Surrogate-model predictions

| crystal | theory | ideal work of separation [J m⁻²] |
|---|---|---|
| hexagonal TaS2(0001)/tetragonal TiGa3(001) | ML-estimated r2SCAN+rVV10 | 1.85 |